## Nb1 Ti9 Zn2 in P4/mmm, #123
ML-r2SCAN results
plasma energy: 2.3 eV

## As4 Ca2 Hf1 Zr1 in P2/m, #10
ML-r2SCAN results
plasma energy: 2.0 eV

## Cr1 Pt1 Rh1 in C2/m, #12
ML-r2SCAN results
plasma energy: 3.8 eV

## Ag2 Ga1 Te4 U1 in I-42m, #121
ML-r2SCAN+rVV10 results
plasma energy: 0.5 eV

## Cr5 In2 V1 in P-4m2, #115
ML-r2SCAN results
plasma energy: 2.3 eV

## Cu2 Hf2 Ni1 Ru3 Sc1 in Amm2, #38
ML-r2SCAN results
plasma energy: 3.3 eV

## P15 Tb16 W1 in Cmmm, #65
ML-r2SCAN results
plasma energy: 1.9 eV

## Ni4 Pd3 W1 in C2/m, #12
ML-r2SCAN results
plasma energy: 3.2 eV

## Sc9ThN10 in P4/m
ML-r2SCAN results
plasma energy: 3.6 eV

## Ag4 Mg3 Sc1 in P4/mmm, #123
ML-r2SCAN results
plasma energy: 6.0 eV

## Dy2 In1 Te1 in P6_3/mmc, #194
ML-r2SCAN, from the Fermi surface results
mean free-carrier plasma frequency ωpl: 3.1 eV

## Ga4 Tb1 Ti2 in I4/mmm, #139
ML-r2SCAN results
plasma energy: 2.9 eV